Estimates for ideal, clean interfaces

Task: estimate the estimated r2SCAN+rVV10 result for a film of ThN(100) on hexagonal CdSe(10-10) (remark: this method failed a lab check: work of separation).
Answer: work of separation (WoS) 1.21 J m-2

Q: What does estimated r2SCAN+rVV10 give for a film of YIr2(110) on PtCoO2(0001)?
A: The work of separation (WoS) is 5.25 J m-2.

Task: estimate the estimated r2SCAN+rVV10 result for a film of TiSi2(001) [Fddd] on rhombohedral CuAlO2(11-20) (remark: this method failed a lab check: work of separation).
Answer: work of separation (WoS) 1.45 J m-2

Task: estimate the estimated r2SCAN+rVV10 result for F-43m TiPtGe(110) on Fm-3m Mg2Sn(110).
Answer: work of separation (WoS) 2.01 J m-2